crystal	space group	case	method	remark	ionization potential [eV]
ordered In₀.₇₅Al₀.₂₅Sb	P4̄3m, no. 215	(100) slab, from the bulk band edges	ML-hybrid DFT (HSE06)	-	4.65
Mo₂TlBi₃O₁₂	C2, no. 5	(100) slab, from the bulk band edges	ML-hybrid DFT (HSE06)	-	7.84
MgMnSiO₄ (magnesium manganese orthosilicate)	Pnma, no. 62	(011) slab, from the bulk band edges	ML-r2SCAN+U	-	4.59
BeMg₁₅Ge₈Si₈N₃₂	P1, no. 1	(111) slab, from the bulk band edges	ML-DFT (r2SCAN)	-	5.10
Li₂GeCl₆	P2₁/c, no. 14	(111) slab, from the bulk band edges	ML-hybrid DFT (HSE06)	-	8.59
Ti₄SrO₉	Pmmn, no. 59	(011) slab, from the bulk band edges	ML-hybrid DFT (HSE06)	-	7.61
ScAgS₂	R3̄m, no. 166	(0001) slab, from the bulk band edges	ML-DFT (r2SCAN)	-	4.44
ZnEr₂BaO₅	Pnma, no. 62	(111) slab, from the bulk band edges	ML-DFT (r2SCAN)	4f levels left out	4.62
Pr6Y5Ga5O24	P21/c	(111) surface, from the bulk band edges	ML-hybrid DFT (HSE06)	4f levels left out	6.90
Hf₂ON₂	I4/mmm, no. 139	(101) slab, from the bulk band edges	ML-DFT (r2SCAN)	-	5.22
VGaLaF₆	Amm2, no. 38	(010) slab, from the bulk band edges	ML-hybrid DFT (HSE06)	-	4.67
Mo₂ZnSrO₈	I4̄m2, no. 119	(100) slab, from the bulk band edges	ML-DFT (r2SCAN)	-	8.09
MoWHgSe₄	P2₁/m, no. 11	(113̄) slab, from the bulk band edges	ML-DFT (r2SCAN)	-	5.03
isokite (CaMgPO₄F)	-	(110) slab, from the bulk band edges	ML-hybrid DFT (HSE06)	-	8.33
Cd4B6O13	I-43m	(100) surface, from the bulk band edges	ML-DFT (r2SCAN)	-	7.25
Ca₂Sr₂SbAsO	I4mm, no. 107	(110) slab, from the bulk band edges	ML-DFT (r2SCAN)	-	2.42
Nb₁₃LiO₃₃	C2/m, no. 12	(010) slab, from the bulk band edges	ML-DFT (r2SCAN)	-	6.88
NiRe2O8	C2/m	(001) surface, from the bulk band edges	ML-r2SCAN+U+rVV10	-	8.86
LiGaO2	R-3m	(11-20) surface, from the bulk band edges	ML-DFT (r2SCAN)	-	6.68
Cs₄Mo₂O₆S₂·3H₂O	C2/c, no. 15	(101̄) slab, from the bulk band edges	ML-hybrid DFT (HSE06)	-	6.15
CaSrGeO₄	P2₁/m, no. 11	(001) slab, from the bulk band edges	ML-DFT (r2SCAN)	-	4.39
In₂Ca₂SiO₇	P2₁, no. 4	(100) slab, from the bulk band edges	ML-hybrid DFT (HSE06)	-	6.67
ZnB₂O₄ (zinc metaborate)	Pc, no. 7	(010) slab, from the bulk band edges	ML-hybrid DFT (HSE06)	-	8.63
orthorhombic silver aluminium oxide	-	(100) slab, from the bulk band edges	ML-DFT (r2SCAN)	-	6.17